These notes report only estimates from a machine-learned model of what the named methods would give, not calculations or measurements. Some random noise has been added.

Turning to an interface holding 4.4 atoms of N per square nanometre between Cr(110) and anti-CdI2-type Ta₂C(011̄2) (remark: this method has passed no lab check, and failed one on pairs that react), the ML-r²SCAN+rVV10 relaxed work of separation (cost per unit area of detaching the film, with the impurity on the more favourable face) amounts to 3.6 J/m2.
[ML-hybrid DFT (HSE06)] The E$_{bind}$ for neutral defects (energy released on pairing) for interstitial Ta next to interstitial Zr in diamond cubic Si (Fd-3m) is 1.36 eV.
Using ML-DFT (r2SCAN), we find that the relaxed work of adhesion for Cu(001) in contact with anti-anatase-type Mo₂N(001) across an interface containing 8.9e14 atoms/cm² of F (remark: not checked against measurements) is 0.7 J/m2.
The predicted complex binding energy (> 0 is attractive) for neutral pair from neutral constituents for S on Si's site next to interstitial Pd in diamond cubic Si (Fd-3m), using ML-hybrid DFT (HSE06), is about 0.93 eV.
What does ML-hybrid DFT (HSE06) give for the pair binding energy (neutral defects, positive = bound) of the (V_Zn + Sc_Zn) complex in cubic ZnSe? about 2.1 eV.
Method: ML-DFT (r2SCAN); property: minimum segregation energy (interface minus semiconductor interior, at the most favourable site); structure: a substitutional Ga atom at the interface of Pt (fcc) on SiGe(100) (remark: an idealized interface); value: -0.16 eV.
The entry for Au at the Sn position paired with Ni at the Sn position in rutile SnO2 (P4_2/mnm, tetragonal) records the ML-hybrid DFT (HSE06) binding energy (positive if they attract) (between neutral defects) as 1.0 eV.
For an overlayer of Ba(110) on N-terminated antiperovskite-type Ti₃AlN(001) with 9.6 atoms of C per square nanometre at the buried interface (remark: not checked against measurements), the relaxed work of separation expected from ML-DFT (r2SCAN) is about 2.15 J/m2.
Using ML-hybrid DFT (HSE06), we find that the association energy for neutral pair from neutral constituents (energy released on pairing) for the Mn–vacancy pair (V_{Ge}–Mn_{Ge}) in α-Ge is 1.3 eV.
Going by ML-hybrid DFT (HSE06), the binding energy (positive if they attract) (between neutral defects) for Se_As-F_i in zinc-blende GaAs should be about 1.5 eV.
In the case of one Hf atom in an interstitial position added to a dopant-vacancy complex of composition Ge4V in diamond cubic silicon (Fd-3m, #227) (remark: all defects neutral), the binding energy of the added interstitial from ML-hybrid DFT (HSE06) is 2.9 eV.
Question: For Sb on Te's site next to Sc on Cd's site in zinc-blende CdTe (F-43m), what is the binding energy (positive if they attract) (between neutral defects) in ML-hybrid DFT (HSE06)? Answer: 1.5 eV.
Going by ML-hybrid DFT (HSE06), the complex binding energy (neutral defects, positive if bound) for the zirconium–calcium complex (Zr(i)–Ca(Si)) in Si should be 2.79 eV.
ML-DFT (r2SCAN) | a substitutional Te atom at the buried interface of Y₂Zr₂O₇-covered Si₃Ge(001) (remark: an idealized interface; a learned potential made the glass) | energy of segregation (dopant at the optimal interface site minus dopant in the semiconductor) | -1.3 eV
The predicted relaxed film-substrate work of separation for Au(111) bonded to C40-type TaSi₂(101̄1) with Cl at 10.8 atoms per nm² in between (remark: this method has passed no lab check, and failed one on pairs that react), using ML-r²SCAN+rVV10, is 0.5 J/m2.
